{"compound": "La2Pt2O7", "space_group": "Fd-3m", "system": "Y on La's site", "method": "an ML model of the study of a defect (r2SCAN, against HSE06's band edges)", "remark": "further charges may be stable", "formation energy of the defect with the Fermi level at mid-gap, under growth conditions that favour it [eV]": -0.1}
{"compound": "tetragonal magnesium silicon arsenide", "space_group": "I-42d", "system": "ruthenium at an interstitial site", "method": "an ML model of the study of a defect (r2SCAN, against HSE06's band edges)", "remark": "further charges may be stable", "formation energy of the defect with the Fermi level at mid-gap, under growth conditions that favour it [eV]": 3.2}
{"compound": "monoclinic cobalt diphosphide", "space_group": "P2_1/c", "system": "arsenic incorporated on the phosphorus sublattice, at the allowed chemical potentials that minimize its formation energy", "method": "ML-r2SCAN with HSE06 band edges", "remark": "further charges may be stable", "formation energy for EF in the middle of the band gap [eV]": 0.1}
{"compound": "monoclinic C16H17N", "space_group": "P2_1", "system": "carbon-on-nitrogen antisite defect, at the allowed chemical potentials that minimize its formation energy", "method": "ML-r2SCAN with HSE06 band edges", "remark": "further charges may be stable", "formation energy for EF in the middle of the band gap [eV]": 0.8}
{"compound": "CdZnSe2", "space_group": "Cm", "system": "interstitial Cd, in the growth that favours it most", "method": "ML-r2SCAN+rVV10 with HSE06 band edges", "remark": "further charges may be stable", "formation energy for EF in the middle of the band gap [eV]": 1.3}
{"compound": "SrCaSi", "space_group": "Pnma", "system": "B on Si's site, in the growth that favours it most", "method": "ML-r2SCAN with HSE06 band edges", "remark": "further charges may be stable", "formation energy for EF in the middle of the band gap [eV]": 2.1}
{"compound": "orthorhombic MgZnO2 (magnesium zinc oxide)", "space_group": "Pna2_1", "system": "vacant magnesium site, at the allowed chemical potentials that minimize its formation energy", "method": "ML-r2SCAN with HSE06 band edges", "remark": "further charges may be stable", "formation energy for EF in the middle of the band gap [eV]": 3.7}
{"compound": "rhombohedral Ag3BiS3 (silver bismuth sulfide)", "space_group": "R3c", "system": "vacant sulfur site, at the allowed chemical potentials that minimize its formation energy", "method": "ML-r2SCAN+rVV10 with HSE06 band edges", "remark": "further charges may be stable", "formation energy for EF in the middle of the band gap [eV]": 1.3}